Machine-learning estimates for real and hypothetical materials:

With ML-r2SCAN+rVV10, we obtain for Cr2In8Ga4Sn4Te15 (Pm, #6) an absorptance averaged over the solar spectrum in the opaque limit of 59.8 %.

With ML-r2SCAN+rVV10, we obtain for La6Sb2Te3Se (C2/m, #12) an absorptance averaged over the solar spectrum in the opaque limit of 60.4 %.